Rough figures, taken from calculations and perturbed at random.

Using approximate r2SCAN, we find that the segregation energy from bulk Si for C replacing Ge or Si at the interface between Ge and the Si(110) substrate (0.8×10¹⁴ per cm²) is -0.04 eV.
Approximate r2SCAN E(solute at interface) − E(solute in bulk Si<sub>0.5</sub>Ge<sub>0.5</sub>) for the Si<sub>0.5</sub>Ge<sub>0.5</sub>/Si(001) interface containing Li interstitials (1.69×10¹⁴ per cm²) (remark: the alloy is an ordered stand-in): about 0.00 eV.
If you need the E(solute at interface) − E(solute in bulk GaAs) for interfacial Te occupying As or P lattice sites in the In<sub>0.5</sub>Ga<sub>0.5</sub>P/GaAs(001) heterostructure (1.56×10¹⁴ per cm²), approximate r2SCAN gives 0.0 eV.
The short answer is that the approximate HSE06 segregation energy from bulk Si for substitutional Bi on Ge or Si sites at the Si<sub>0.75</sub>Ge<sub>0.25</sub>/Si(110) interface (1.19×10¹⁴ per cm²) (remark: the alloy is an ordered stand-in) is about -0.02 eV.
The value we adopt for the approximate HSE06 E(solute at interface) − E(solute in bulk Si<sub>0.5</sub>Ge<sub>0.5</sub>) of substitutional Zn on Ge or Si sites at the Si<sub>0.5</sub>Ge<sub>0.5</sub>/Si(001) interface (1.69×10¹⁴ per cm²) (remark: the alloy is an ordered stand-in) is 0.0 eV.
The table lists the approximate r2SCAN E(solute at interface) − E(solute in bulk GaP) for the GaP/Si(001) interface containing F interstitials (1.69×10¹⁴ per cm²) as -0.6 eV.
The approximate HSE06 data give the E(solute at interface) − E(solute in bulk AlAs) for C replacing As at the interface between AlAs and the GaAs(001) substrate (1.56×10¹⁴ per cm²) as -0.1 eV.
When Mg in place of Al or Ga at the interface of AlAs on GaAs(001) (1.56×10¹⁴ per cm²) is treated with approximate r2SCAN, the E(solute at interface) − E(solute in bulk AlAs) is about -0.09 eV.
Method: approximate r2SCAN; property: E(solute at interface) − E(solute in bulk Si<sub>0.5</sub>Ge<sub>0.5</sub>); structure: substitutional Sb on Ge or Si sites at the Si<sub>0.5</sub>Ge<sub>0.5</sub>/Si(111) interface (0.65×10¹⁴ per cm²) (remark: the alloy is an ordered stand-in); value: -0.04 eV.
Approximate r2SCAN predicts the E(solute at interface) − E(solute in bulk InP) for Sb in place of As or P at the interface of In0.5Al0.5As on InP(001) (0.72×10¹⁴ per cm²) to be -0.02 eV.
The value we adopt for the approximate r2SCAN segregation energy from bulk Ge of Si_Ge at the GaAs/Ge(110) heterointerface (1.46×10¹⁴ per cm²) is about -0.03 eV.
